Within an ML model of a dielectric-dependent hybrid+SOC, the SrTiO3–CaSnO3 heterointerface grown on AgNbO3(001) (remark: this method failed a lab check) is found to have a VBO (SrTiO3 relative to CaSnO3) of 1.10 eV.

Within ML-r2SCAN meta-GGA, the Mn-Bi compound Mn4Bi [R-3m, rhombohedral] is found to have a predicted band gap of 0.00 eV.